All values below are estimates from a machine-learned model of what the named method would give, not calculations or measurements. Some random noise has been added.

Evaluating the relaxed separation work (lower of the values for leaving the impurity on the film or on the substrate) for a layer of NiAl (110) on a substrate of Mo2C (111) (ζ-Fe2N type) with a sheet density of 6.1e14 C atoms per cm² sandwiched between them (remark: not checked against measurements) with surrogate r²SCAN gives 2.2 J m-2.
Next is TiAl (101) bonded to ZrO2 (210) (polar orthorhombic hafnia structure) with S at a dose of 9.5e14 cm^-2 in between (remark: this method failed a lab check: a work of adhesion's change between two substrates), where surrogate r²SCAN+rVV10 puts the relaxed film-substrate work of separation at 0.69 J m-2.
The short answer is that the surrogate r²SCAN+rVV10 interfacial work of separation for Rh (111) bonded to ZrO2 (-111) (baddeleyite structure) with H at a coverage of 0.90 ML in between (remark: this method failed a lab check: a work of adhesion's change between two substrates) is about 0.60 J m-2.
If you need the relaxed interfacial work of separation for Bi (0001) bonded to Ta-terminated TaB2 (0001) (aluminium diboride type) with 1.1e15 S atoms per square centimetre in between (remark: this method has passed no lab check, and failed one on pairs that react), surrogate r²SCAN+rVV10 gives 0.65 J m-2.
If surrogate r²SCAN is used for the Cu (111)/RhSi (001) (FeSi type) boundary decorated with 0.40 ML of N (remark: not checked against measurements), the resulting interfacial work of separation (both surfaces relaxed, impurity retained by the one that binds it more strongly) is 1.35 J m-2.
Estimated relaxed interfacial work of separation for In (101) deposited over Cl at 0.38 monolayer coverage on Mo-terminated SrMoO3 (001) (cubic perovskite type) (remark: not checked against measurements) (surrogate r²SCAN): 0.7 J m-2.
With exchange and correlation described by surrogate r²SCAN+rVV10, the interfacial work of separation (both surfaces relaxed, impurity retained by the one that binds it more strongly) for Mo (110)/La2O3 (0001) (A-type sesquioxide type) with 1 ML of F between film and substrate (remark: this method failed a lab check: a work of adhesion's change between two substrates) is about 1.65 J m-2.
For an interface holding an amount of B equivalent to 0.11 ML between Ir (111) and Si3N4 (0001) (α-silicon nitride structure) (remark: this method failed its lab check), the surrogate r²SCAN+rVV10 work of separation (relaxed, with the impurity staying on whichever surface gives the lower energy) is about 2.4 J m-2.
We report the surrogate r²SCAN work of adhesion (energy per area to part the interface into relaxed surfaces, leaving the impurity where the energy is lower) for Sr-terminated SrMoO3 (001) (cubic perovskite type) covered first with 1.4e15 atoms/cm² of S and then with Cu (001) (remark: not checked against measurements) as about 1.16 J m-2.
Q: What is the surrogate r²SCAN work of separation for Cr (110) on TaN (001) (rock salt structure) with C at a dose of 3.5e14 cm^-2 between them (remark: not checked against measurements)? A: about 3.4 J m-2.
In the case of the Pt (111)/PtCoO2 (01-12) (delafossite type) interface with O at an areal density of 11.6 nm^-2 (remark: this method has passed no lab check, and failed one on pairs that react), the relaxed separation energy per unit area from surrogate r²SCAN+rVV10 is about 1.5 J m-2.
The relaxed film-substrate work of separation that surrogate r²SCAN assigns to Cu3Au (111) bonded to TiSi2 (111) (C49 structure) with H at a coverage of 0.58 ML in between (remark: not checked against measurements) is about 1.30 J m-2.
The surrogate r²SCAN prediction for the film-substrate work of separation (including relaxation, with the impurity remaining on the surface where it is more stable) of the RuAl (110)/TiC (001) (rock salt type) interface after the addition of H impurities at 8.0e14 cm⁻² (remark: not checked against measurements) is about 1.3 J m-2.
